Q: What does ML-r2SCAN+rVV10 give for I41md NbP(103) on Pca21 ZrO2(100)?
A: The shortest nearest-neighbour distance across the interface is 2.0 Å.

Task: estimate the ML-r2SCAN+rVV10 result for Pm-3m KNiF3(100) on Cmc21 Sr2Nb2O7(010), fit 2.
Answer: shortest nearest-neighbour distance across the interface 2.0 Å

Q: What does ML-r2SCAN+rVV10 give for ε-GaSe(0001) deposited on cubic RuSi(100)?
A: The shortest nearest-neighbour distance across the interface is 2.6 Å.

Q: What does ML-r2SCAN+rVV10 give for β-Co(110) deposited on orthorhombic Zn2SnO4(010) [spinel (110)]?
A: The shortest nearest-neighbour distance across the interface is 1.9 Å.

Q: What does ML-r2SCAN+rVV10 give for rhombohedral Bi4Se3(0001) deposited on cubic KBr(100)?
A: The shortest nearest-neighbour distance across the interface is 3.6 Å.

Q: What does ML-r2SCAN+rVV10 give for hexagonal Mg(10-10) deposited on cubic InP(111)B, coincidence cell 3?
A: The shortest nearest-neighbour distance across the interface is 2.5 Å.

Task: estimate the ML-r2SCAN+rVV10 result for D0a Cu3Al(100) deposited on CuAu-type NbIr(101).
Answer: shortest nearest-neighbour distance across the interface 2.5 Å

Task: estimate the ML-r2SCAN+rVV10 result for hexagonal YSi2(11-20) deposited on tetragonal CuGaS2(101), coincidence cell 2.
Answer: shortest nearest-neighbour distance across the interface 2.3 Å

Task: estimate the ML-r2SCAN+rVV10 result for R-3m RbLaS2(0001) on Pm-3m HoTl(100).
Answer: shortest nearest-neighbour distance across the interface 3.5 Å

Task: estimate the ML-r2SCAN+rVV10 result for P31c Si3N4(10-10) on Pbcn Mo2C(010), fit 3.
Answer: shortest nearest-neighbour distance across the interface 1.9 Å

Task: estimate the ML-r2SCAN+rVV10 result for hexagonal NbB2(10-11) deposited on tetragonal V3B2(100).
Answer: shortest nearest-neighbour distance across the interface 1.8 Å

Task: estimate the ML-r2SCAN+rVV10 result for C2/m Al2O3(100) on I-42d CuGaS2(101).
Answer: shortest nearest-neighbour distance across the interface 2.1 Å